- CsNaSeCl6 (space group P312): ML-r2SCAN+rVV10 hole eff. mass 20 m₀
- NbGa3B2 (space group P3m1, no. 156), vacancy-mediated B self-diffusion, path: the easiest: ML-r2SCAN on a learned potential's paths migration barrier E_m 1.9 eV
- single-layer WSi2N4 supported on Au(111): ML-r2SCAN+rVV10 with HSE06 band edges (remark: this method failed a lab check) electron injection barrier 1.6 eV
- NaPu2CuF11 (space group P-42m, no. 111): ML-r2SCAN predicted band gap E_g 1.0 eV